Properties predicted by machine learning for materials that may not exist (not calculations):

Crystal & Functional & Remark & Effective work function (EWF) [eV] \\
\hline
TlTa/a-HfO$_2$ interface & ML-r²SCAN & a learned potential made the glass; this method failed a lab check & 4.0 \\
crystalline Nb$_3$HfC$_4$/a-ZrO$_2$ interface & ML-r²SCAN & a learned potential made the glass; this method failed a lab check & 4.0 \\
Pb$_3$Nb/a-SiO$_2$ interface & ML-r²SCAN & a learned potential made the glass; this method failed a lab check & 4.0 \\
Os$_3$Ti/a-HfO$_2$ interface & ML-r²SCAN & a learned potential made the glass; this method failed a lab check & 4.1 \\
Tl$_3$La/a-SiO$_2$ interface & ML-r²SCAN & a learned potential made the glass; this method failed a lab check & 3.5 \\
Mg$_3$Pt/a-HfO$_2$ interface, interfacial oxygen 2 nm⁻² & ML-r²SCAN & a learned potential made the glass; this method failed a lab check & 3.5 \\
crystalline NiW/a-ZrO$_2$ interface & ML-r²SCAN & a learned potential made the glass; this method failed a lab check & 4.1 \\
Ni$_3$Sr/a-SiO$_2$ interface & ML-r²SCAN & a learned potential made the glass; this method failed a lab check & 3.1 \\